Neural-network predictions for real and hypothetical materials (not calculations):

Calculations on the (1 0 1) surface of NiPtS₃ (P4₂/m) with ML-r²SCAN+rVV10 yield an IP of 5.67 eV.
Calculations on the (010) surface of Sr4Sn2TaAsO13 (Pmn21) with ML-DFT (r2SCAN) yield an IP of 6.11 eV.
With ML-DFT (r2SCAN), we obtain for the (1 1 0) surface of SrBaGe₂O₆ (C2/c) an IP of 5.99 eV.
Calculations on the (0 0 1) surface of C₄H₅O₃F₃ (C2) with ML-DFT (r2SCAN) yield an IP of 7.14 eV.
Calculations on the (1 0 0) surface of CaSb₂Te₄ (I-42d) with ML-DFT (r2SCAN) yield an IP of 4.98 eV.
With ML-DFT (r2SCAN), we obtain for the (10-11) surface of Rb₅CuP₂ (R-3m) an IP of 1.53 eV.
Calculations on the (01-1) surface of CaBi2Nb2O9 (P-1) with ML-DFT (r2SCAN) yield an IP of 6.59 eV.
Calculations on the (2 0 -1) surface of NaCuRuO₄ (P2₁/m) with ML-DFT (r2SCAN) yield an IP of 4.72 eV.
With ML-r²SCAN+rVV10, we obtain for the (1-10) surface of Cs12Na3Sb3SeCl4F18 (P-1) an IP of 3.81 eV.
With ML-DFT (r2SCAN), we obtain for the (100) surface of CsGeN (C2221) an IP of 2.13 eV.
With ML-r²SCAN+rVV10, we obtain for the (11-20) surface of ordered ZnSe₀.₈Te₀.₂ (R3m) an IP of 5.63 eV.
Calculations on the (010) surface of SrAg2SiSe2S2 (C2) with ML-r²SCAN+rVV10 yield an IP of 5.26 eV.